ordered Mg0.25Cd0.5Zn0.25Te in I-4, tetragonal was studied in ML-DFT-r2SCAN, where its predicted energy band gap equals 1.71 eV.
Within ML-DFT-r2SCAN, a (001)-oriented surface of ZnGa2Al2O7 in P2_1/m, monoclinic is found to have a surface energy per unit area of 0.79 J m⁻².
Within ML-DFT-r2SCAN, MgFeIr2 in P4/mmm is found to have a predicted energy band gap of 0.00 eV.
Within ML-r²SCAN+rVV10, amorphous Si32S68 (remark: a learned potential made the glass) is found to have an E-modulus of 12.2 GPa.
Within ML-DFT-r2SCAN, a (10-1)-oriented surface of LiMgGeC2N5 in P2_1, monoclinic is found to have a VBM depth below vacuum of 5.66 eV.
Within ML-r²SCAN with HSE06 band edges, the K–AlGaN2(0001) interface (remark: this method failed a lab check) is found to have an n-type SBH of 0.52 eV.
an Al2O3(100) (C2/m)/ThOSe(001) (P4/nmm) stack was studied in ML-r²SCAN+rVV10 with HSE06 band edges, where its VBM of Al2O3 relative to ThOSe equals -1.44 eV.
Within ML-r²SCAN+U, Lu4HfO8 in Pnc2, orthorhombic (remark: without LO-TO splitting) is found to have a highest phonon wavenumber at q = 0 (without LO–TO splitting) of 697 cm^-1.
Within ML-DFT-r2SCAN, amorphous Mg47Si41Sc12 oxide (remark: a learned potential made the glass) is found to have a formation energy per atom of -3.03 eV/atom.
A (100)-oriented surface of Ta3Al3Tc2W4O24 in Pna2_1, orthorhombic (from the bulk band edges) was studied in ML-DFT-HSE06, where its VBM depth below vacuum equals 5.98 eV.
Within ML-DFT-r2SCAN, NaNbO3 in R3m, rhombohedral is found to have an ion-clamped dielectric constant of 4.80.
Within ML-DFT-r2SCAN, Sr2Ru7O18 in P-1, triclinic is found to have an E_f of -1.47 eV/atom.
Fe on top of a-HfO2 was studied in ML-DFT-r2SCAN (remark: a learned potential made the glass; this method failed a lab check), where its effective work function of the metal on the dielectric equals 4.17 eV.
the interface of Si with Si0.15625Ge0.84375, (001) orientation, at the in-plane lattice constant of Si was studied in ML-HSE06 + SOC (remark: this method failed a lab check), where its CBM of Si0.15625Ge0.84375 relative to Si equals 0.32 eV.
Within ML-DFT-r2SCAN, a (001)-oriented surface of Mg2Be3Te2P14 in P1, triclinic (from the bulk band edges) is found to have a VBM depth below vacuum of 5.21 eV.
Within ML-HSE06 + SOC, the interface of In0.8125Al0.1875As with In0.4375Ga0.5625As0.5Sb0.5, (001) orientation, at the in-plane lattice constant of InP (remark: this method failed a lab check) is found to have a VBM of In0.8125Al0.1875As relative to In0.4375Ga0.5625As0.5Sb0.5 of -0.57 eV.